Estimated by a model fitted to DFT

ML-predicted r2SCAN+rVV10 gives ZrNi3(0001) on a TaSb2(001) substrate an ideal work of separation of 3.42 J/m2.
ML-predicted r2SCAN+rVV10 predicts that Ti2O(10-10) on a SnS2(0001) substrate (remark: this method failed a lab check: work of separation) has an ideal work of separation of 4.44 J/m2.